Formula & Symmetry & System & Functional & Remark & Result \\
\hline
Ga$_{2}$MnTeO$_{6}$ & R3 & - & ML-r2SCAN+U & without LO-TO splitting & maximum zone-center phonon frequency (no LO-TO splitting) 674 cm-1 \\
Sc(0001)/V-ended V$_{3}$Si(111) stack & - & - & ML-r2SCAN+rVV10 & this method failed a lab check & ideal work of separation (W$_{sep}$) 3.4 J/m² \\
La$_{4}$Zr$_{3}$O$_{12}$ (lanthanum zirconium oxide) & R3 & temperature: 300 & ML-r²SCAN & - & lattice contribution to the thermal conductivity at 300 K (directional average, single isotope per element, r2SCAN + BTE) 2.1 W/m·K \\
CaScAl$_{3}$ZnAg$_{4}$ & P$\bar{4}$m2 & - & ML-r²SCAN & - & shear elastic modulus 28 GPa \\
Y-Ag-Ni compound YAg$_{2}$Ni$_{8}$ & C2/m & - & ML-r²SCAN & - & enthalpy of formation 0.0 eV/atom \\
Ti$_{3}$Pt$_{5}$/Si(111) Schottky junction, with Ir segregated at the interface & - & - & ML-r²SCAN & - & interfacial energy 0.0 J/m² \\
Cd$_{4}$MgS$_{5}$ (cadmium magnesium sulfide) & I$\bar{4}$m2 & (100) surface plane, from the bulk band edges & ML-r²SCAN & - & E$_{vac}$ − E$_{VBM}$ 6.4 eV \\
CaCd$_{3}$S$_{4}$ (calcium cadmium sulfide) & Pmn2$_{1}$ & - & ML-HSE06+D3 & - & predicted energy band gap 2.9 eV \\
Cr(110)/BaO-ended BaTiO$_{3}$(001) stack & - & - & ML-r2SCAN+rVV10 & this method failed a lab check & ideal work of separation (W$_{sep}$) 0.8 J/m² \\
Al$_{0.9375}$In$_{0.0625}$N/In$_{0.1875}$Al$_{0.0625}$Ga$_{0.75}$N heterojunction, pseudomorphic on ZnO(0001) & - & - & ML-HSE06 + SOC & this method failed a lab check & VBM of the first layer relative to the second layer -0.6 eV \\
amorphous In45Ga40W15 oxide & - & - & ML-r2SCAN+rVV10 & a learned potential made the glass & elastic modulus 95 GPa \\
CsErZnTe$_{3}$ (cesium erbium zinc telluride) & Cmcm & - & ML-r²SCAN & - & effective mass of a hole (m*$_{h}$) 0.4 m_0 \\
glassy P$_{0.81}$Zr$_{0.1}$Ti$_{0.09}$O$_{2.41}$ & - & - & ML-r2SCAN with HSE06's shift & a learned potential made the glass; this method failed a lab check & predicted Tauc band gap 4.5 eV \\
glassy Ba$_{0.47}$Te$_{0.38}$Pb$_{0.15}$O$_{1.38}$ & - & - & ML-r²SCAN & a learned potential made the glass & static k value 14 \\
LaSF(101) on ZnTe(100), coincidence cell 2 & - & - & ML-r2SCAN+rVV10 with HSE06 band edges & - & VBM of the film relative to the substrate -2.0 eV \\
Sc$_{2}$S$_{3}$ (scandium sulfide) & Pnma & - & ML-r²SCAN & - & electron effective mass m* 0.7 m_0 \\
NaZrF₆·4H₂O & P2₁/c & - & ML-HSE & - & ε$_{inf}$ 2.0 \\
Ag2BeThSe4 & I-4 & Ag vacancy & ML-DD-RSH-CAM & further charges may be stable & (0/−) level relative to the valence band maximum 0.1 eV \\
AuGaTeS & Cc & - & ML-r2SCAN+rVV10 & - & lattice contribution to the thermal conductivity at 300 K (directional average, single isotope per element, r2SCAN + BTE) 0.9 W/m·K \\
(10$\bar{1}$4) Ba$_{2}$TeSe surface & R3m & - & ML-r²SCAN & - & E$_{vac}$ − E$_{VBM}$ 4.4 eV \\
Mo-Re compound MoRe$_{3}$ & I4mm & - & ML-r²SCAN & - & shear elastic modulus 142 GPa \\
amorphous Sb33As22Te45 & - & - & ML-r2SCAN+rVV10 & a learned potential made the glass & material density 5.8 g cm⁻³ \\
YGa12W3N19 & Cc & N on Y's site & ML-HSE & further charges may be stable & (+/0) level relative to the valence band maximum 1.6 eV \\
TaNi3Pt2 & Cmmm & - & ML-r²SCAN & - & incompressibility 249 GPa \\
SiC(110) [F$\bar{4}$3m]/ZnSe(110) interface & - & - & ML-r2SCAN+rVV10 & this method failed a lab check & separation work 1.3 J/m² \\
InCo$_{4}$AgTe$_{6}$Se$_{2}$ & I$\bar{4}$2m & - & ML-r²SCAN & - & shear elastic modulus 26 GPa \\
Zr$_{3}$Sn$_{3}$N$_{4}$O$_{6}$ & Cmcm & - & ML-r2SCAN, quasi-harmonic to first order & - & mean linear thermal expansion coefficient at 300 K from r2SCAN 4 ppm/K \\
Ag-Sn-Rh-Au compound Ag$_{5}$Sn$_{4}$Rh$_{15}$Au$_{24}$ & Immm & - & ML-r²SCAN & - & predicted energy band gap 0.0 eV \\
CoB$_{31}$N$_{32}$ & Imm2 & - & ML-HSE & - & predicted energy band gap 2.4 eV \\
I-42d AgGaS2(103) on Pna21 ZnSiN2(100), fit 2 & - & - & ML-r2SCAN+rVV10 with HSE06 band edges & - & VBM of the film relative to the substrate 0.9 eV \\
Mn6RhF2 & I4/mcm & - & ML-r²SCAN & - & shear elastic modulus 47 GPa \\
AgBiF$_{4}$ (silver bismuth fluoride) & I4$_{1}$/a & Bi–Ag exchange defect, charge: 0 & ML-r²SCAN & - & energy required to interchange two atoms on nearby lattice sites 1.2 eV \\